Properties predicted by machine learning for known or invented materials.

Calculations on tetragonal SrGa₄(112)/cubic ZnS(110) with ML-r2SCAN+rVV10 with HSE06 band edges (remark: this method failed a lab check) yield an electron barrier height of 1.40 eV.
With ML-DFT (r2SCAN), we obtain for GaBeZr [P6₃/mmc] a Drude plasma frequency calculated with r2SCAN of 4.43 eV.
With ML-HSE06, on the structure from r2SCAN+U, we obtain for Mo₂FeRbO₈ [Cc] a high-frequency dielectric constant of 3.25.
Calculations on the (101) surface of BaSr3Ag4Te4 [P2/m] with ML-r2SCAN+rVV10 yield a surface energy γ of 0.59 J m⁻².
With ML-DFT (r2SCAN), we obtain for a film of ErGa₂ on Ga₂AsSb(001) a specific interface energy γi of 0.36 J m⁻².
With ML-DFT (r2SCAN), we obtain for HfMn4Ni13O21 [P3] a bulk modulus B0 of 192 GPa.
Calculations on Ba3Ca4PNO8 [R-3m] with ML-DFT (r2SCAN) yield an ε∞ (r2SCAN) of 3.84.
Calculations on monolayer GaS on Ru(10-10) with ML-r2SCAN+rVV10 yield a work of adhesion W_adh for rigid separation of 1.39 J m⁻².
Calculations on copper vacancy diffusion in enargite-type Cu₃PSe₄ (ion charge: 1, path: the easiest) with ML-HSE06 on a learned potential's paths yield a diffusion barrier of 0.70 eV.
With ML-HSE06 on a learned potential's paths, we obtain for silicon vacancy diffusion in NiLa₃SiS₇ [P1] (ion charge: 1, path: the easiest) a diffusion barrier of 1.64 eV.
Calculations on a-B₀.₃₇Si₀.₃₁Hf₀.₂₅Zr₀.₀₇Ox with ML-r2SCAN+rVV10 (remark: a learned potential made the glass) yield a formation energy per atom (E_form) of -3.04 eV/atom.
Calculations on W4AlC3 [P3m1] with ML-DFT (r2SCAN) yield a shear elastic modulus of 162 GPa.
Calculations on Zn₃IrCa₂ [R3̄m] with ML-DFT (r2SCAN) yield a bulk modulus B0 of 80 GPa.
With ML-DFT (r2SCAN), we obtain for Dy3LiSiS7 [P63] a high-frequency dielectric constant of 6.31.
Calculations on the (100) surface of Ta2Si3As [Cmcm] with ML-DFT-PBEsol yield a surface energy γ of 1.75 J m⁻².
Calculations on BiNaS₂ [P2/c] (at a temperature of 300 K) with ML-r2SCAN+rVV10 yield a monoisotopic lattice thermal conductivity of 1.59 W m⁻¹ K⁻¹.
With ML-DFT (r2SCAN), we obtain for Ti2Pt9Nd [P4/mmm] an E_form of -0.95 eV/atom.
With ML-hybrid DFT (HSE06), we obtain for Ru₂YK₂SeCl₁₃ [Pmmn] an estimated E_gap of 2.31 eV.
Calculations on a (213)-oriented surface of Cd₃Mg₂TeS₄ [I4̄m2] (from the bulk band edges) with ML-hybrid DFT (HSE06) yield an IP of 5.68 eV.
Calculations on AlCd on amorphous Al2O3 with 4.5 O/nm² between them with ML-DFT (r2SCAN) (remark: a learned potential made the glass; this method failed a lab check) yield an effective work function of the metal on the dielectric of 3.95 eV.
Calculations on Re₉RbCs₂O₁₈F₃₀ [C2/c] (at a temperature of 300 K) with ML-DFT (r2SCAN) yield a monoisotopic lattice thermal conductivity of 0.49 W m⁻¹ K⁻¹.
With an ML model of the study of a defect (r2SCAN, against HSE06's band edges), we obtain for interstitial Li in ZnO [P63mc] (remark: further charges may be stable) a defect formation energy E_f (EF at midgap, most favorable chemical potentials) of -0.33 eV.
With ML-r2SCAN and r2SCAN+rVV10, we obtain for Al₅Sb₃O₃ [Pmm2] a static dielectric constant ε0 of 11.4.
Calculations on the AlₓGa₁₋ₓAs (x = 0.875)/InP heterojunction on InP(001) with ML-HSE06 + spin-orbit coupling (remark: this method failed a lab check) yield a valence-band offset (Al₀.₈₇₅Ga₀.₁₂₅As minus InP) of 0.15 eV.
With ML-hybrid DFT (HSE06), we obtain for KHC₄O₄Br₂ [P1] an estimated E_gap of 3.76 eV.
With ML-r2SCAN+rVV10 with HSE06 band edges, we obtain for orthorhombic YF₃(010) deposited on hexagonal MoSe₂(0001) a valence-band offset (YF₃ minus MoSe₂) of -5.40 eV.
Calculations on Cu₄CoPd₃K₂ [Cmcm] with ML-DFT (r2SCAN) yield an E_form of 0.05 eV/atom.
With ML-DFT (r2SCAN), we obtain for Mg3Se4 [P-3m1] a shear elastic modulus of 22.8 GPa.
Calculations on the GaAs/InₓAl₁₋ₓAs (x = 0.3125) heterojunction on AlAs₀.₇₅Sb₀.₂₅(001) with ML-HSE06 + spin-orbit coupling (remark: this method failed a lab check) yield a valence-band offset (GaAs minus In₀.₃₁₂₅Al₀.₆₈₇₅As) of 0.45 eV.
Calculations on C20H20Cl2N2S4 [P-1] with ML-r2SCAN+rVV10 yield a mh of 6.9 m0.
Calculations on ScSb3S6 [C2/m] with ML-r2SCAN+rVV10 yield a mh of 0.87 m0.
With ML-r2SCAN with HSE06 band edges, we obtain for a chromium-on-gallium antisite defect (Cr_Ga) in Cr₂GaKO₈ [C2/m] (remark: further charges may be stable) a (+1/0) defect level above the top of the valence band of 1.32 eV.